| Compound | Symmetry | System | Theory | Surface energy [J/m²] |
|---|---|---|---|---|
| magnesium cadmium mercury sulfide (Mg2CdHgS4) | I-42m | (102) facet | ML-r²SCAN | 0.53 |
| barium platinum selenide (Ba6Pt2Se) | R3 | (20-25) facet | ML-r2SCAN+D4 | 0.37 |
| Na-Au-Cd compound Na6Au7Cd16 | Fm-3m | (331) facet | ML-r²SCAN | 0.59 |
| Pd-Pt-Ga compound Pd8Pt2Ga | C2/m | (310) facet | ML-r²SCAN | 1.61 |
| Nb-In-Sn compound Nb5InSn2 | I4/mcm | (112) facet | ML-r²SCAN | 1.80 |
| Sb4OTe3Br4 | P1 | (20-1) facet | ML-r²SCAN | 0.08 |
| Ti12ZnGe3 | Fm-3 | (312) surface | ML-r²SCAN | 1.92 |
| Pt-Bi compound Pt3Bi2 | Ibam | (010) facet | ML-r²SCAN | 0.56 |
| lithium scandium oxide (LiScO2) | I4_1/amd | (101) facet | ML-r2SCAN+rVV10 | 1.25 |
| Ni-Cu compound NiCu4 | P4_2/m | (122) facet | ML-r²SCAN | 1.78 |
| PtV8MnTa3La4 | P4_2/nnm | (100) facet | ML-r²SCAN | 1.37 |
| C12H14O2S | P-1 | (010) surface | ML-r2SCAN+rVV10 | 0.09 |
| Na2CO3 | C2/c | (001) surface | ML-r²SCAN | 0.43 |
| HfAg2RbCsSe4 | P2 | (10-1) facet | ML-r2SCAN+rVV10 | 0.34 |
| TiPd2Zr | P4/mmm | (110) surface | ML-r²SCAN | 1.65 |
| Sm3SiO6Cl | P2_1 | (100) facet | ML-r²SCAN | 0.91 |
| indium sulfide (InS) | R3m | (11-20) facet | ML-r2SCAN+D4 | 0.75 |
| Pd4InAl | Pnma | (210) surface | ML-r²SCAN | 1.37 |
| YGeCd2 | Cmcm | (131) facet | ML-r²SCAN | 0.86 |
| magnesium iridium copper boride (Mg2Ir5CuB2) | P4/mbm | (110) facet | ML-r²SCAN | 2.11 |
| Nb | Pm-3n | (111) facet | ML-r²SCAN | 2.32 |
| AlTi4Y7N8O8 | I-4 | (211) facet | ML-r²SCAN | 1.54 |
| Y3Pd2 | R-3 | (11-20) surface | ML-PBEsol | 1.19 |
| SrCa2Zn2Ga2 | R-3m | (01-12) surface | ML-r²SCAN | 0.81 |